Formula & Symmetry & System & Functional & Remark & Result \\
\hline
MnFe5Si4 & P4/mmm & - & ML-r²SCAN & - & B$_0$ 252 GPa \\
C$_{12}$H$_{22}$ScO$_{14}$ (001) & C2, monoclinic & from the bulk band edges & ML-r²SCAN+rVV10 & - & ionization potential 5.90 eV \\
Be(0001)/Zr-ended CaZrO$_3$(010) (orthorhombic perovskite type) stack & - & - & ML-r²SCAN+rVV10 with HSE06 band edges & - & Φ$_{Bn}$ 2.20 eV \\
NiAu$_2$Sr & R-3m, rhombohedral & - & ML-PBEsol & - & B$_0$ 85 GPa \\
Ge–Si–Se glass (7 at.% Ge, 47 at.% Si and 46 at.% Se) & - & - & ML-r²SCAN+D3 & a learned potential made the glass & formation energy -0.24 eV atom⁻¹ \\
ThRuRhSi2 & I-4m2 & - & ML-r²SCAN & - & predicted band-gap energy 0.00 eV \\
MgSr$_2$Br$_6$ & P4$_2$/mnm, tetragonal & - & ML-r²SCAN+rVV10 & - & hole eff. mass 2.12 m_0 \\
Li6Sr2PbO6 & R-3 & - & ML-HSE06 & - & predicted band-gap energy 4.32 eV \\
C$_{12}$H$_{36}$AgBiI$_{12}$N$_4$ & P-1, triclinic & - & ML-r²SCAN+rVV10 & - & hole eff. mass 2.35 m_0 \\
ordered InAs$_{0.5}$P$_{0.5}$ & I-42d, tetragonal & Mg-for-In substitution ($\mathrm{Mg_{In}}$) & ML-r²SCAN+rVV10 with HSE06 band edges & further charges may be stable & charge-state transition level (0/−) referenced to the VBM 0.02 eV \\
TiWO$_x$ glass (Ti:W = 86:14) & - & - & ML-r²SCAN & a learned potential made the glass & ε$_s$ 27.6 \\
SnSeS & P2$_1$/c, monoclinic & - & ML-r²SCAN+D4 & - & κ$_L$ (avg., isotopically pure, 300 K, r2SCAN-BTE) 1.29 W/m·K \\
Ga$_2$BeO$_4$ (121) & Pnma, orthorhombic & - & ML-r²SCAN+rVV10 & - & ionization potential 7.16 eV \\
Ga–Si–Se glass (21 at.% Ga, 29 at.% Si and 50 at.% Se) & - & - & ML-r²SCAN+rVV10 & a learned potential made the glass & ρ 3.98 g/cc \\
Ta–Ge–Sb glass (74 at.% Ta, 13 at.% Ge and 13 at.% Sb) & - & - & ML-r²SCAN+rVV10 & a learned potential made the glass & Young's modulus 140 GPa \\
body-centered cubic Li(100)/tetragonal ZnF$_2$(100) interface & - & - & ML-r²SCAN+rVV10 & this method failed a lab check & separation work 2.20 J/m^2 \\
HfRu/Si(001) stack, with Mg segregated at the interface & - & - & ML-r²SCAN with HSE06 band edges & this method failed a lab check & Φ$_{Bn}$ 0.38 eV \\
Sn$_2$Ca$_3$O$_7$ (100) & Cmcm, orthorhombic & - & ML-r²SCAN & - & r²SCAN ΔE$_{ads}$(H) 0.57 eV \\
CuCd2GaS4 & I-42m & - & ML-r²SCAN, quasi-harmonic to first order & - & direction-averaged linear expansion coefficient α$_L$(300 K) computed with the r2SCAN functional 7.8 10⁻⁶/K \\
V$_3$Tl$_2$MnTi$_2$O$_{12}$ & Pc, monoclinic & - & ML-r²SCAN+U & - & hole eff. mass 9.2 m_0 \\
Mg3Sc3Ge2SbPd3Pt8 & P-62m & - & ML-r²SCAN & - & plasma frequency ω$_p$ 3.38 eV \\
silicon scandium titanium oxynitride glass (Si$_{0.72}$Sc$_{0.15}$Ti$_{0.13}$O$_{1.424}$N$_{0.334}$) & - & - & an ML model of a learned potential & - & ρ 2.70 g/cc \\
Ge$_3$TiO$_8$ & I-42m, tetragonal & interstitial H atom ($\mathrm{H_{i}}$) & ML-DD-RSH-CAM & further charges may be stable & charge-state transition level (+/0) referenced to the VBM 4.58 eV \\
Zr$_{0.63}$Ti$_{0.2}$Hf$_{0.13}$Nb$_{0.04}$O$_x$ glass & - & - & ML-r²SCAN+rVV10 & a learned potential made the glass & Young's modulus 137 GPa \\
yttrium aluminum oxide glass (Al/(Y+Al) = 0.06) & - & - & ML-r²SCAN & a learned potential made the glass & ε$_s$ 17.8 \\
C$_{12}$H$_{12}$N$_2$S$_2$ & P2$_1$, monoclinic & - & ML-r²SCAN+rVV10 & - & formation enthalpy 0.00 eV atom⁻¹ \\
niobium & Im-3m, cubic & Ta as a dilute alloying solute & ML-r²SCAN & - & solution energy relative to the elemental solute -0.01 eV \\
OsSb$_3$ & Im-3, cubic & - & ML-r²SCAN & - & B$_0$ 101 GPa \\
ZrAgTlTeSeS & P2$_1$/m, monoclinic & - & ML-r²SCAN+rVV10 & - & B$_0$ 38.7 GPa \\
CoNi$_3$F$_8$ & P-1, triclinic & - & ML-HSE06 & - & predicted band-gap energy 4.93 eV \\
Ca2CdTe3 & Cmc21 & - & ML-r²SCAN & - & optical permittivity ε$_{opt}$ 4.95 \\
CuP$_3$S$_6$ & P2/c, monoclinic & - & ML-r²SCAN+rVV10 & - & hole eff. mass 1.84 m_0 \\